Estimated by a model fitted to DFT

At the ML-predicted r²SCAN+rVV10 level, a film of Ni(111) on Si-terminated RuSi(111) (remark: this method has passed no lab check, and failed one on pairs that react) shows a reversible work per unit area to separate the interface into two free surfaces of 4.02 J/m2. According to ML-predicted r²SCAN+rVV10, P63/mmc Hf2S(0001) on I-42m Cu2CdGeTe4(001) (remark: this method failed a lab check: work of separation) has a work per unit area to separate the interface into two free surfaces of 2.65 J/m2. According to ML-predicted r²SCAN+rVV10, a film of Co(0001) on Bi<sub>2</sub>O<sub>3</sub>(−101) (remark: this method failed a lab check: a work of adhesion's change between two substrates) has a reversible work per unit area to separate the interface into two free surfaces of 1.16 J/m2. At the ML-predicted r²SCAN+rVV10 level, the rhombohedral Pt<sub>3</sub>Te<sub>4</sub>(0001)/tetragonal PaAs<sub>2</sub>(001) interface shows a work per unit area to separate the interface into two free surfaces of 0.66 J/m2. According to ML-predicted r²SCAN+rVV10, the 413 MAX phase AlTi<sub>4</sub>N<sub>3</sub>(0001)/cubic BeSe(100) interface (remark: this method failed a lab check: work of separation) has a work per unit area to separate the interface into two free surfaces of 2.15 J/m2. At the ML-predicted r²SCAN+rVV10 level, the rhombohedral CuRhO<sub>2</sub>(10-14)/half-Heusler DyNiSb(110) interface shows a work per unit area to separate the interface into two free surfaces of 2.59 J/m2. At the ML-predicted r²SCAN+rVV10 level, the orthorhombic Ge<sub>2</sub>ON<sub>2</sub>(010)/monoclinic InTaO<sub>4</sub>(010) interface shows a work per unit area to separate the interface into two free surfaces of 2.07 J/m2. At the ML-predicted r²SCAN+rVV10 level, the cubic TiC(100)/wurtz-stannite AgCd<sub>2</sub>GaS<sub>4</sub>(100) interface (remark: this method failed a lab check: work of separation) shows a work per unit area to separate the interface into two free surfaces of 0.84 J/m2. At the ML-predicted r²SCAN+rVV10 level, the rhombohedral NaErS<sub>2</sub>(0001)/rhombohedral KErS<sub>2</sub>(0001) interface shows a work per unit area to separate the interface into two free surfaces of 1.26 J/m2. According to ML-predicted r²SCAN+rVV10, the cubic YSe(100)/trigonal Hf<sub>2</sub>N<sub>2</sub>S(01-11) interface (remark: this method failed a lab check: work of separation) has a work per unit area to separate the interface into two free surfaces of 0.76 J/m2. At the ML-predicted r²SCAN+rVV10 level, P-62m Pd2Si(0001) on P63/m Nb3S4(11-20) shows a work per unit area to separate the interface into two free surfaces of 1.31 J/m2. At the ML-predicted r²SCAN+rVV10 level, Im-3m K(110) on R-3m Y2C(10-14) shows a work per unit area to separate the interface into two free surfaces of 0.5 J/m2.